monoclinic N4H6O7Ba (0 0 1) surface in P2_1, #4, from the bulk band edges by ML-HSE06 → ionization potential (IP) 7.62 eV
orthorhombic SrLaMg4 in Cmcm, #63 by ML-r²SCAN → room-temperature resistivity 61 micro-ohm cm
amorphous La0.5Hf0.5O1.5N0.17 on SiGe3 by ML-r2SCAN with hybrid band edges (remark: a learned potential made the glass; this method failed a lab check) → ΔEc (La0.5Hf0.5O1.5N0.17 relative to SiGe3) 2.28 eV
6H-Ba4Ta2O9 in P6_3/m, #176, chlorine incorporated on the oxygen sublattice by ML-r2SCAN with HSE06 band edges (remark: further charges may be stable) → transition level ε(0/-) measured from the VBM 4.83 eV
a-Sr0.7Hf0.3O1.3/InP by ML-r2SCAN with hybrid band edges (remark: a learned potential made the glass; this method failed a lab check) → ΔEc (Sr0.7Hf0.3O1.3 relative to InP) 2.21 eV
RhSi(100)/V2MoO8(010) interface by ML-r2SCAN+rVV10 (remark: this method failed a lab check) → ideal work of separation 1.67 J m-2
Ca2NbN3 in C2/c by ML-r²SCAN → high-frequency dielectric constant ε∞ (r2SCAN) 6.35
orthorhombic CaLaNiIr (0 1 0) surface in Amm2, #38 by ML-r²SCAN → surface energy per unit area 0.79 J m-2
rhombohedral YNi2Si in R-3m, #166 by ML-r²SCAN → heat of formation -0.69 eV per atom
orthorhombic Na2MnSe2 in Ibam, #72 by ML-r²SCAN → modulus of rigidity (G) 13.4 GPa
amorphous titanium tantalum zinc aluminum oxide (Ta/(Ti+Ta+Zn+Al) = 0.19, Zn/(Ti+Ta+Zn+Al) = 0.18, Al/(Ti+Ta+Zn+Al) = 0.05) by ML-r2SCAN+rVV10 (remark: a learned potential made the glass) → formation energy -3.02 eV per atom
monoclinic Ca2LuBiO6 in P2_1/c, #14 by ML-r²SCAN → conduction-band effective mass 0.70 m_e